Output of a DFT surrogate for materials that may not exist (not first-principles results)

Compound & Theory & Remark & φBn [eV] \\
\hline
Ti₂AlN(0001)/InP(100) contact & ML-r2SCAN+rVV10 with HSE06 band edges & this method failed a lab check & 0.53 \\
Al(110)/CaO(100) contact, coincidence cell 2 & ML-r2SCAN+rVV10 with HSE06 band edges & this method failed a lab check & 1.37 \\